trigonal RhBi4Sn2Ag2Li (P-3m1) by ML-r²SCAN => predicted band gap 0.00 eV
monoclinic ScFeSi2O7 (C2) by ML-r2SCAN+U (remark: without LO-TO splitting) => highest zone-center phonon 1061 cm-1
rhombohedral U3Y3Rb6KCsS16 (R-3m) by ML-r2SCAN+rVV10 => hole mass 14.6 m_e
interface of K0.5Ag0.5Nb0.75Sb0.25O3 with KNbO3 on a (001) Sr0.5Pb0.5Sn0.5Ti0.5O3 substrate by an ML model of a dielectric-dependent hybrid + spin-orbit coupling (remark: this method failed a lab check) => electron barrier from the first layer into the second -0.10 eV
tetragonal MgLi2SiTe4 (001) (I-42m), from the bulk band edges by ML-r2SCAN+rVV10 => ionization potential 4.75 eV
amorphous Ge10Te23Se42Si25 by ML-r2SCAN+rVV10 (remark: a learned potential made the glass) => formation energy -0.22 eV/atom
tetragonal Bi3Ca5 (P4/nmm) by ML-r2SCAN+rVV10, quasi-harmonic to first order => mean linear thermal expansion at 300 K by r2SCAN 17.0 10⁻⁶/K
tetragonal rhenium nitride tetrachloride (ReNCl4) (I4), at 300 K by ML-r2SCAN+rVV10 => isotopically pure lattice thermal conductivity 1.53 W/(m K)